Estimates, from a fitted model

For each compound: ML-estimated energy gap [eV]; ML-estimated bulk modulus [GPa]; ML-estimated formation enthalpy [eV per atom]; ML-estimated static relative permittivity; ML-estimated total thermal conductivity [W/(m K)]
InWN3, 1.92, 100, -0.15, 20, 10.3
AsSBr, 2.40, 15, -0.34, 19, 1.39
Cd0.25Zn0.75Cl2, 5.65, 19, -1.4, 6.2, 1.15
SrCu2Te3As4, 0.89, 41, -0.43, 19, 1.18
Cu0.42Bi1.3Tb0.7Se3, 0.74, 48, -0.8, 46, 0.55
Ca3Ge(FeSe4)2, 1.03, 44, -1.1, 15, 1.13
Cd0.9Hg0.1S, 2.07, 60, -0.72, 10, 3.61
CdPb2SeO6, 3.34, 56, -1.1, 21, 1.14
Sc0.6Lu0.4F3, 9.01, 64, -4.2, 6.4, 5.2
Zn0.98Fe0.02O, 3.33, 140, -1.8, 9, 23.6
Ga2O2.7Se0.3, 3.46, 150, -2.1, 11, 5.7
CsEr(TiS3)2, 1.06, 33, -1.7, 30, 0.74
Sr0.95Ba0.05Te, 3.57, 37, -2.0, 10, 3.71
Pd(AsO2)2, 1.90, 31, -1.2, 7.5, 4.67
Zn0.83Mn0.17Ga2Se4, 2.41, 47, -0.79, 10, 2.98
Cd4Ge0.25Si0.75S6Co0.005, 2.71, 48, -0.77, 10, 1.53